Estimates for ideal, clean interfaces

## fcc silver(110)/rhombohedral RbLuO2(10-14)
ML-estimated r²SCAN+rVV10 results
remark: this method failed a lab check: work of separation
work per unit area to separate the interface into two free surfaces: 0.63 J/m^2

## P63mc GaN(0001)B on Fd-3m Si(111)
ML-estimated r²SCAN+rVV10 results
work per unit area to separate the interface into two free surfaces: 2.42 J/m^2